Learned estimates of DFT results for materials that may not exist:

With ML-r2SCAN+rVV10, we obtain for CrSnS4 (space group Imma) a formation energy from the elements of -0.59 eV/atom.

Calculations on La4Ge2Mo4W2C3 (space group No. 123) with ML-r2SCAN+rVV10 yield a formation energy from the elements of -0.32 eV/atom.

Calculations on K2Ag2SnS4(11-1) (space group No. 13) with ML-r2SCAN+rVV10 yield a specific surface energy of 0.39 J/m2.

Calculations on amorphous silicon lanthanum oxynitride (Si0.8La0.2O0.815N0.723) with ML-r2SCAN+rVV10 (remark: a learned potential made the glass) yield an energy of formation of -2.19 eV/atom.